the Na$_2$O(111)/Ni(111) interface was studied in ML-r2SCAN+rVV10 with HSE06 band edges, where its electron barrier equals 2.5 eV. Pd(111) on TiO2-ended BaTiO3(001) (cubic perovskite structure) was studied in ML-r2SCAN+rVV10 with HSE06 band edges, where its electron barrier equals 0.5 eV. the La$_2$O$_3$(0001)/Pb(111) interface was studied in ML-r2SCAN+rVV10 with HSE06 band edges, where its electron barrier equals 2.2 eV. Within ML-r2SCAN+rVV10 with HSE06 band edges, the LaScO$_3$(001)/Al(111) interface is found to have an electron barrier of 1.7 eV. Pb(001) on Ta2O5(100) (B-type pentoxide structure) was studied in ML-r2SCAN+rVV10 with HSE06 band edges, where its electron barrier equals 0.4 eV. Al(001) on CaO(001) (rock salt structure) was studied in ML-r2SCAN+rVV10 with HSE06 band edges, where its electron barrier equals 1.8 eV. the corundum-type Ga$_2$O$_3$(11$\bar{2}$0)/Ni(111) interface was studied in ML-r2SCAN+rVV10 with HSE06 band edges, where its electron barrier equals 1.0 eV. Ta(110) on LaAlO3(10−10) (rhombohedral perovskite structure) was studied in ML-r2SCAN+rVV10 with HSE06 band edges, where its electron barrier equals 1.4 eV. Within ML-r2SCAN+rVV10 with HSE06 band edges, the TiO2-terminated SrTiO$_3$(001)/AgMg(110) interface is found to have an electron barrier of 0.1 eV. Within ML-r2SCAN+rVV10 with HSE06 band edges, the YF$_3$(001)/Ag(111) interface is found to have an electron barrier of 4.5 eV. the Pb-terminated PbTiO$_3$(100)/Al(111) interface was studied in ML-r2SCAN+rVV10 with HSE06 band edges, where its electron barrier equals 0.8 eV. Within ML-r2SCAN+rVV10 with HSE06 band edges, the SrO-terminated SrTiO$_3$(001)/Sb(0001) interface is found to have an electron barrier of 2.3 eV.